Machine-learning estimates, not calculations

With ML-predicted DFT-HSE06, we obtain for Na diffusing interstitially in monoclinic zirconia (P2_1/c, monoclinic) (charge state +1) a migration barrier of 2.31 eV.
Calculations on a defect pair of substitutional In and substitutional Ag in silicon (Si) with estimated DFT-HSE06 yield a pair binding energy (positive if bound) for (Ag_Si–In_Si)′ formed from Ag_Si× + In_Si′ of 0.87 eV.
With surrogate DFT-HSE06, we obtain for a defect pair of a vanadium interstitial and a Ni substitutional on Hf in monoclinic hafnium oxide (P2_1/c, monoclinic) a pair binding energy (positive if bound) for (Ni_Hf–vanadium_i)′′ formed from Ni_Hf′′ + vanadium_i× of 1.17 eV.
Calculations on Fe migration by the vacancy mechanism in Ge (Fd-3m) (diamond-cubic, on Ge's site, paired with a vacancy of Ge, charge +1) with ML-DFT-r2SCAN yield a migration barrier of 0.85 eV.
Calculations on a defect pair of a C interstitial and an As substitutional on Al in theta-alumina (C2/m, monoclinic) with ML-estimated DFT-HSE06 (remark: shallow levels aren't counted) yield a transition level (4+/3+) below Ec of 5.76 eV.
Calculations on I diffusing interstitially in zinc oxide (ZnO) (charge state +3) with ML-estimated DFT-r2SCAN yield a migration barrier of 1 eV.
With ML-predicted DFT-HSE06, we obtain for a defect pair of a K interstitial and a Li substitutional on B in h-boron nitride (P6_3/mmc, hexagonal) (remark: shallow levels aren't counted) a donor level (+/0) below Ec of 4.54 eV.
Calculations on a defect pair of a F interstitial and a Zn substitutional on C in zincblende silicon carbide with ML-predicted DFT-HSE06 yield a pair binding energy (positive if bound) for (Zn_C–F_i)′′ formed from Zn_C′ + F_i′ of 0.42 eV.
With ML-DFT-HSE06, we obtain for a defect pair of a Sc substitutional on La and a Mo substitutional on La in rhombohedral lanthanum aluminate (remark: shallow levels aren't counted) a double acceptor level (−/2−) above Ev of 4.98 eV.
Calculations on a defect pair of a H interstitial and a Cu interstitial in gallium arsenide (GaAs) with surrogate DFT-HSE06 yield a pair binding energy (positive if bound) for (Cu_i–H_i)× formed from Cu_i• + H_i′ of 0.97 eV.
Calculations on a defect pair of a Na substitutional on Al and a B substitutional on Al in aluminum nitride (AlN) with ML-predicted DFT-HSE06 yield a pair binding energy (positive if bound) for (B_Al–Na_Al)′′ formed from B_Al× + Na_Al′′ of 0.38 eV.
Calculations on Cu on Y's site next to Nb on Y's site in cubic Y2O3 (Ia-3) with surrogate DFT-HSE06 yield a pair binding energy (positive if bound) for (Cu_Y–Nb_Y)′ formed from Cu_Y′′ + Nb_Y• of 0.93 eV.
Calculations on Ge on Ga's site next to Ta on Ga's site in wurtzite GaN (P63mc) with ML-DFT-HSE06 (remark: shallow levels aren't counted) yield a double donor level (2+/+) above Ev of 2.51 eV.
Calculations on a defect pair of a Ti substitutional on Mg and a Cl substitutional on O in magnesium oxide (MgO) with ML-predicted DFT-HSE06 yield a pair binding energy (positive if bound) for (Cl_O–Ti_Mg)× formed from Cl_O• + Ti_Mg× + e⁻ of 0.62 eV.
Calculations on Bi migration by the interstitial mechanism in GeO2 (P3121) (α-quartz, charge +5) with surrogate DFT-HSE06 yield a migration barrier of 1.44 eV.
Calculations on a defect pair of a Ni interstitial and a missing Hf atom in hafnon (hafnium silicate) with estimated DFT-HSE06 (remark: shallow levels aren't counted) yield a double donor level (2+/+) above Ev of 0.77 eV.
Calculations on F on O's site next to O on Zr's site in HfZrO4 (Pc) (an ordered alloy) with ML-DFT-HSE06 (remark: shallow levels aren't counted) yield a double donor level (2+/+) above Ev of 1.31 eV.
Calculations on a defect pair of a Co interstitial and a missing Ga atom in IGZO (InGaZnO4) (P2/m, monoclinic) (chemically ordered alloy) with estimated DFT-HSE06 (remark: shallow levels aren't counted) yield a donor level (+/0) above Ev of 0.93 eV.
Calculations on a defect pair of a Zn substitutional on In and a Sb substitutional on In in bixbyite indium oxide with estimated DFT-HSE06 yield a pair binding energy (positive if bound) for Fermi energy at the conduction band edge of 0.92 eV.
Calculations on Cl on P's site next to interstitial vanadium (V, which isn't a vacancy) in zinc-blende InP (F-43m) with ML-estimated DFT-HSE06 yield a pair binding energy (positive if bound) for (Cl_P–vanadium_i)••• formed from Cl_P•• + vanadium_i• of -0.36 eV.
With ML-estimated DFT-HSE06, we obtain for a defect pair of a Fe interstitial and a Sn substitutional on Sc in cubic scandium oxide (Ia-3, cubic) (remark: shallow levels aren't counted) a double donor level (2+/+) above Ev of 3.67 eV.
With surrogate DFT-HSE06, we obtain for a defect pair of substitutional Cl and substitutional B in cubic diamond (carbon) a pair binding energy (positive if bound) for (B_C–Cl_C)× formed from B_C′ + Cl_C• of 2.27 eV.
With ML-predicted DFT-HSE06, we obtain for a defect pair of a S substitutional on N and a Hf substitutional on Si in β-silicon nitride (remark: shallow levels aren't counted) a donor level (+/0) above Ev of 3.81 eV.